SnIrRuY in F4̄3m, No. 216 by ML-r²SCAN -> wavelength of the dip in R(λ) 465 nm
Ba3CrO6 in R-3 by ML-r²SCAN -> DFT+SOC formation energy -2.53 eV/atom
Y₂Ge₃ in Fdd2, No. 43 by ML-r²SCAN -> cohesive energy 4.72 eV/atom
Zn₃HgH₆C₂O₉ in Pc, No. 7 by ML-r2SCAN+rVV10 -> predicted Eg (direct) 3.09 eV